# Estimates from a network trained on simulations for known or invented materials (not first-principles results)

We ran ML-r2SCAN with HSE06 band edges on CdTe (001) contacted by Hf₂Ni (remark: this method failed a lab check) and found that its Schottky barrier to the conduction band is 0.41 eV.
We ran ML-r2SCAN with HSE06 band edges on InAs (110) contacted by Ni₃Si (remark: this method failed a lab check) and found that its Schottky barrier to the conduction band is -0.48 eV.
When InAs (110) contacted by ErS is calculated with ML-r2SCAN with HSE06 band edges (remark: this method failed a lab check; 4f levels left out), the Schottky barrier to the conduction band is -0.47 eV.
We ran ML-r2SCAN with HSE06 band edges on AlGaN₂ (101̄0) contacted by Ta₂B (remark: this method failed a lab check) and found that its Schottky barrier to the conduction band is 1.49 eV.